intermetallic LiLuNiSn (F-43m) by ML-r²SCAN -> shear modulus 61 GPa
Ge(SeH)Br (C2/m) by ML-r²SCAN+rVV10 -> hole mass 0.88 m_e
t-HfO2(100) covered by SrSb2O6(11-20), fit 3 by ML-r²SCAN+rVV10 with HSE06 band edges -> valence offset (film less substrate) -0.66 eV
Fm-3m Ag(110) on R-3m Ge4As2Te7(0001) by ML-r²SCAN+rVV10 with HSE06 band edges (remark: this method failed a lab check) -> electron barrier 0.00 eV
ThWTc2N6 (thorium tungsten technetium nitride) (C2221), (001) facet by ML-r²SCAN -> ionization potential 2.43 eV
monolayer WSe2 on Sc(10-10) by ML-r²SCAN+rVV10 with HSE06 band edges (remark: this method failed a lab check) -> electron barrier 0.85 eV
lanthanum (La) (P63/mmc), Y as a dilute alloying solute by ML-r²SCAN -> heat of solution from its element 0.16 eV
Al2TaO5 (aluminum tantalum oxide) (P-3m1) by ML-r²SCAN -> energy of formation -2.99 eV per atom
Cu2(AsO4)I (P21/m) by ML-r²SCAN and HSE06 -> static permittivity 9.3
melt-quenched amorphous lanthanum hafnium zirconium aluminum oxynitride (Hf/(La+Hf+Zr+Al) = 0.27, Zr/(La+Hf+Zr+Al) = 0.16, Al/(La+Hf+Zr+Al) = 0.04, N/(N+O) = 0.5) by ML-r²SCAN+rVV10 (remark: a learned potential made the glass) -> formation energy -2.61 eV/atom
nickel pyrovanadate (Ni2V2O7) (P-3), for T = 300 K by ML-r²SCAN -> isotopically pure lattice thermal conductivity 6.8 W/(m K)
Ge(111)–Ni3Sb interface by ML-r²SCAN with HSE06 band edges (remark: this method failed a lab check) -> electron barrier 0.62 eV